Learned estimates of DFT results for possibly hypothetical materials (not first-principles results).

TiPt2Ge [Imm2] / ML-DFT (r2SCAN) / formation enthalpy with spin-orbit coupling -0.72 eV per atom